Crystal & Space group & Case & Method & Remark & Result \\
\hline
junction between La0.5Bi0.5ScO3 and NaSbO3, strained to SrTiO3 (001) & - & - & an ML model of a dielectric-dependent hybrid + SOC & this method failed a lab check & VBO (La0.5Bi0.5ScO3 relative to NaSbO3) 1.7 eV \\
BaNb2O6(001) grown on Cu2CdGeTe4(001) & - & - & ML-r2SCAN+rVV10 with HSE06 band edges & - & VBO (BaNb2O6 relative to Cu2CdGeTe4) -3.3 eV \\
WNiO4 & No. 149 & - & ML-r2SCAN+U & - & hole eff. mass 3 m₀ \\
Si25W65S10 glass & - & - & ML-r2SCAN with HSE06's shift & a learned potential made the glass; this method failed a lab check & predicted Tauc band gap 2.8 eV \\
Ir2PtO6 & No. 136 & - & ML-HSE06 & - & predicted energy band gap 0.1 eV \\
InScO3 & No. 62 & - & ML-r2SCAN & - & bulk modulus B0 181 GPa \\
Ag3(SO4)F & P-43m & - & ML-r2SCAN & - & hole eff. mass 1.6 m₀ \\
Sr2KGeO4F & No. 82 & - & ML-r2SCAN & - & static dielectric constant κ 11 \\
amorphous SiO2/HfO2 with an oxide layer of 75% Ge and 25% Ga & - & - & ML-r2SCAN & a learned potential made the glass; this method failed a lab check; the HfO2 is largely crystalline & gate threshold voltage shift -0.01 V \\
AgPS & No. 62 & As_S center, defect formation energy minimized over growth conditions & ML-r2SCAN with HSE06 band edges & further charges may be stable & formation energy (EF = Eg/2) 0.8 eV \\
TaSrO3 & No. 127 & - & ML-PBEsol+U & without LO-TO splitting & highest-frequency Γ mode without LO–TO splitting 715 cm-1 \\
ZrBa3O5 & No. 13 & - & ML-r2SCAN & - & conduction-band effective mass 0.8 m₀ \\